Estimated by a model fitted to DFT

When the 1NN complex of interstitial F with Li at an interstitial site in alpha-GaN is calculated with ML-estimated HSE06, the binding energy (positive if they attract) (F_i(+1) + Li_i(+1) → F_i–Li_i(+2)) is 0.01 eV.
When substitutional K on the Ti sublattice next to a vacant Ti site in anatase TiO2 is calculated with ML-predicted HSE06, the complex binding energy for total charge -3 is 1.26 eV.